About these data: all values are estimated by a machine-learned model of the named method and are neither calculated nor measured. Some random noise has been added.

With ML-predicted r2SCAN, the dopant segregation energy (best interface site relative to the semiconductor interior, negative if the interface is preferred) for tellurium on the Si sublattice at the interface that SiGe(110) forms with Hf2Au (remark: an idealized interface) is -3.0 eV.
Property: best-site segregation energy (interface minus semiconductor interior); system: substitutional boron on the Ge site at the Ge(001) face beneath a layer of Ni2Si (Co2Si type) (remark: an idealized interface); ML-predicted r2SCAN value: 0.0 eV.
We report the ML-predicted r2SCAN segregation energy per dopant atom for one boron atom in an interstitial position at the Ge(111) face beneath a layer of La5Si3 (remark: an idealized interface) as -4.0 eV.
At the ML-predicted r2SCAN level, the segregation energy per dopant atom for an interface between TiGe2 (C54) and Ge(111) containing a single tellurium atom replacing Ge (remark: an idealized interface) is about -2.4 eV.
The short answer is that the ML-predicted r2SCAN segregation energy (minimum dopant energy over interface sites minus its energy within the semiconductor) for a substitutional bismuth atom at the Si(111) face beneath a layer of Hf3Si2 (remark: an idealized interface) is -0.8 eV.
In the ML-predicted r2SCAN description of silicon on a host lattice site at the interface between Yb3Ge5 (AlB2 type with ordered vacancies) and Ge(001) (remark: an idealized interface), the best-site segregation energy (interface minus semiconductor interior) is about 0.3 eV.
The short answer is that the ML-predicted r2SCAN best-site segregation energy for one bismuth atom in place of a host Si atom at the interface between Hf3Ge2 and Si(001) (remark: an idealized interface) is -1.1 eV.
In the case of an interface between LaGe (relaxed from COD 7222537) and Ge(110) containing the Ni_i defect (remark: an idealized interface), the interface segregation energy from ML-predicted r2SCAN is about -1.7 eV.
If ML-predicted r2SCAN is used for copper at an interstitial site in the interfacial region of Hf5Ge3/Si(001) (remark: an idealized interface), the resulting dopant segregation energy (best interface site relative to the semiconductor interior, negative if the interface is preferred) is -2.02 eV.
The ML-predicted r2SCAN value of the segregation energy per atom (most stable interface position minus a position inside the semiconductor) for a substitutional antimony atom at the plane of contact between HfN and SiGe(110) (remark: an idealized interface) is -1.2 eV.
Estimated segregation energy per dopant atom for the a-In0.8Nb0.2O1.7/Si(001) interface with boron on a host lattice site (remark: an idealized interface; a learned potential made the glass) (ML-predicted r2SCAN): about -0.38 eV.
ML-predicted r2SCAN segregation energy per dopant atom for carbon at an interstitial site at the Si(001) face beneath a layer of a-AlO1.29N0.14 (remark: an idealized interface; a learned potential made the glass): about -0.2 eV.
As for Rh on Si(001) with the indium-on-Si substitution at the interface (remark: an idealized interface), the solute segregation energy (energy with the dopant at its preferred interface site less that with it in the semiconductor) with ML-predicted r2SCAN comes out at -1.25 eV.
The table lists the ML-predicted r2SCAN segregation energy (negative when the best interface site is more stable than a site inside the semiconductor) for the Pd_i defect at the interface that Si(111) forms with Ni2B (remark: an idealized interface) as -1.6 eV.
[ML-predicted r2SCAN] The solute segregation energy (energy with the dopant at its preferred interface site less that with it in the semiconductor) for gallium occupying one Ge site at the junction of Zr5Ge3 and Ge(111) (remark: an idealized interface) is -0.11 eV.
With exchange and correlation described by ML-predicted r2SCAN, the bulk-to-interface transfer energy (dopant energy at the best interface site minus that in the semiconductor) for one arsenic atom in place of a host Si atom at an interface site in the Pt/Si(110) stack (remark: an idealized interface) is -1.40 eV.
In the case of the ZrGe2 (C49)/SiGe(001) interface with one fluorine atom in an interstitial position (remark: an idealized interface), the best-site segregation energy from ML-predicted r2SCAN is -1.02 eV.
